Machine-learning estimates for possibly hypothetical materials (not first-principles results).

Rb4As3 (Cmcm, No. 63), (021) surface plane / ML-DFT-r2SCAN / surface energy γ: 0.23 J m-2
Pb4PtIr3O14 (C2/m, No. 12) / ML-DFT-PBEsol / predicted band gap Eg: 0.00 eV
Rb3PuO4(OCu)2·3H2O (C2/c) / ML-DFT-r2SCAN / static dielectric constant ε0: 8.3
Ca2NiN2 (I4/mmm, No. 139) / ML-DFT-r2SCAN / predicted band gap Eg: 1.06 eV
KV3Mo2O14 (Cm) / ML-DFT-r2SCAN / CBM effective mass: 2.32 m₀
In3Al on amorphous Al2O3 / ML-DFT-r2SCAN (remark: a learned potential made the glass; this method failed a lab check) / gate electrode EWF: 3.86 eV
rhombohedral Bi(0001) covered by tetragonal WSi2(001) / ML-r2SCAN+rVV10 (remark: this method failed a lab check) / work per unit area to separate the interface into two free surfaces: 1.03 J m-2
In0.125Ga0.875As0.4375P0.5625/Si0.53125Ge0.46875 on GaAs(110) / ML-HSE06 + SOC (remark: this method failed a lab check) / ΔEv (In0.125Ga0.875As0.4375P0.5625 relative to Si0.53125Ge0.46875): -0.39 eV
CdAlPS (R3m, No. 160), P on the S site / ML-r2SCAN+rVV10 with HSE06 band edges (remark: further charges may be stable) / acceptor ionization energy (0/−1): 0.76 eV
Pt3W on amorphous ZrO2 / ML-DFT-r2SCAN (remark: a learned potential made the glass; this method failed a lab check) / gate electrode EWF: 4.72 eV
film of Sc3RuC4 on AlAs(001) / ML-r2SCAN with HSE06 band edges (remark: this method failed a lab check) / Ec − EF at the interface: 0.53 eV
amorphous Ga–Ge–Si–Se–S (28 at.% Ga, 19 at.% Ge, 9 at.% Si, 6 at.% Se and 38 at.% S) / an ML model of a learned potential / density: 3.60 g/cm³